Output of a DFT surrogate for real and hypothetical materials (not calculations):

BiInS$_2$ [P2, No. 3]
functional: ML-r²SCAN+rVV10
formation enthalpy: -0.54 eV per atom

Sr4Al5Br2 [I4mm]
functional: ML-r²SCAN
formation enthalpy: -0.83 eV per atom

Y$_{12}$Fe$_6$Ni$_2$AsRh$_2$ [P3m1, No. 156]
functional: ML-r²SCAN
formation enthalpy: -0.31 eV per atom

Ca$_3$ScAl$_6$In$_2$Si$_5$ [Pmmn, No. 59]
functional: ML-r²SCAN
formation enthalpy: -0.36 eV per atom

Cs$_3$RbBr$_2$F$_2$ [P-1, No. 2]
functional: ML-r²SCAN+rVV10
formation enthalpy: -2.48 eV per atom

In$_4$Bi$_4$Te$_3$ [R-3m, No. 166]
functional: ML-optB86b-vdW
formation enthalpy: -0.11 eV per atom

PrCoIn$_5$ [P4/mmm, No. 123]
functional: ML-r²SCAN
formation enthalpy: -0.33 eV per atom

BeCdGe$_2$As$_4$ [I-42m, No. 121]
functional: ML-r²SCAN+rVV10
formation enthalpy: -0.13 eV per atom

DyZnPO [R-3m]
functional: ML-r²SCAN+U
formation enthalpy: -2.14 eV per atom

YIn$_4$FeO$_9$ [P2$_1$, No. 4]
functional: ML-r²SCAN
formation enthalpy: -2.16 eV per atom

lithium tetraselenophosphate (Li$_3$PSe$_4$) [I-42m, No. 121]
functional: ML-HSEsol
formation enthalpy: -0.91 eV per atom

NbZr3N4 [P-3m1]
functional: ML-revTPSS
formation enthalpy: -1.71 eV per atom